Machine-learning estimates, not calculations

Task: estimate the estimated HSE06 result for silver in place of one gallium atom paired with a nitrogen atom at an interstitial site in wurtzite GaN (P63mc).
Answer: binding energy (positive if they attract) (Ag_Ga(0) + N_i(+2) → Ag_Ga–N_i(+2)) 2.07 eV

Task: estimate the ML-HSE06 result for a nearest-neighbor pair of As replacing a Si atom and substitutional Al on the Si sublattice in zinc-blende SiC.
Answer: pair binding energy at total charge 0 0.44 eV

Q: What does ML-predicted HSE06 give for the nearest-neighbour configuration of a single O vacancy and Si at a site normally held by Be in bromellite (BeO)?
A: The binding energy with the Fermi level at the conduction band's bottom is 1 eV.

Task: estimate the ML-predicted HSE06 result for a complex of the Ni_i defect and Ni at an interstitial site at nearest-neighbour separation in hexagonal La2O3 (P-3m1).
Answer: binding energy (positive if they attract) (Ni_i(-1) + Ni_i(-1) → Ni_i–Ni_i(-2)) 0.6 eV

Task: estimate the ML-HSE06 result for Ta at a site normally held by Al paired with Mg on the Al sublattice at nearest-neighbour distance in wurtzite AlN (P63mc).
Answer: E_B (neutral) 4.36 eV

Q: What does surrogate HSE06 give for a nearest-neighbor pair of an O vacancy and a N atom occupying a Si site in orthorhombic Si2N2O?
A: The binding energy (Fermi level at mid-gap) is 2.27 eV.

Q: What does surrogate HSE06 give for Ca on In's site next to Hf on In's site in bixbyite In2O3?
A: The binding energy of the complex formed via Ca_In(-1) + Hf_In(+1) → Ca_In–Hf_In(0) is 0.54 eV.

Task: estimate the ML-predicted HSE06 result for the first-neighbour pair formed by Sn substituting for Zn and one Se atom in place of a host Zn atom in zinc-blende ZnSe (F-43m).
Answer: neutral complex dissociation energy 0.78 eV

Task: estimate the ML-estimated HSE06 result for Fe at an interstitial site and the Mn_i defect on neighbouring sites in periclase (MgO).
Answer: binding energy of the pair in charge state 0 0.57 eV

Q: What does ML-predicted HSE06 give for Ge at a site normally held by Ti directly beside Mg on the Ti sublattice in anatase TiO2?
A: The binding energy for all-neutral constituents is 0.28 eV.

Q: What does ML-estimated HSE06 give for a single B atom replacing Ge in the first coordination shell of a single Na interstitial in SiGe, ordered as zinc blende (the real alloy is random)?
A: The neutral-state association energy is 1.38 eV.

Q: What does ML-estimated HSE06 give for the C_Zr-Sn_Zr complex in monoclinic ZrO2 (P21/c)?
A: The binding energy (positive if they attract) (C_Zr(-4) + Sn_Zr(-2) → C_Zr–Sn_Zr(-6)) is -0.34 eV.

Q: What does ML-predicted HSE06 give for Al on Hf's site next to interstitial O in monoclinic HfO2 (P21/c)?
A: The binding energy (positive if they attract) (Al_Hf(0) + O_i(+2) → Al_Hf–O_i(+2)) is 1.24 eV.

Q: What does estimated HSE06 give for interstitial K beside a S atom occupying an O site in quartz-type GeO2?
A: The binding energy (attraction positive) for S_O(+2) + K_i(+1) → S_O–K_i(+3) is -0.96 eV.

Q: What does ML-estimated HSE06 give for the nearest-neighbour configuration of Hf occupying one Al site and Li at a site normally held by Al in α-Al2O3?
A: The pair binding energy at total charge -2 is 0.38 eV.

Q: What does surrogate HSE06 give for the nearest-neighbour pair of the Be_i defect and substitutional In on the Sn site in litharge-type SnO?
A: The charge-neutral pair binding energy is 1.3 eV.